Surrogate-model predictions

Formula	Functional	Remark	Work of separation [J/m²]
cubic ZrRh3 (110)/orthorhombic LaScO3 (001) interface	ML-predicted r2SCAN+rVV10	this method failed a lab check: work of separation	2.23
orthorhombic PdGe (111)/orthorhombic Ti3B4 (001) interface	ML-predicted r2SCAN+rVV10	-	3.26
P-3m1 Ti2O(0001) on I-42m Cu2ZnGeS4(001)	ML-predicted r2SCAN+rVV10	this method failed a lab check: work of separation	3.46
tetragonal Ta4N5 (001)/cubic Mo3Ga (100) interface	ML-predicted r2SCAN+rVV10	-	3.58